Estimates, from a fitted model

Table. ML-estimated highest phonon frequency ω_max [cm⁻¹].
AsN, 720
Rb2NaMn(CAs)6, 1400
Sn₂RhI₅, 190
GaRb₃Se₃, 240
VSnS₃, 390
Sr5LaO6, 400
In2CuS4 (Fd-3m), 340
ZnNb₂Sr₃O₉ (P3̄m1), 820
SbGaCl, 320
KBr₀.₂₃Cl₀.₇₇, 160
Sr3N2, 430
GaGe₀.₀₃P₀.₉₇, 370
Pd3Sb2O8, 750
NdRbF₄, 380
ZnPdB₂O₆, 1200
SbI, 150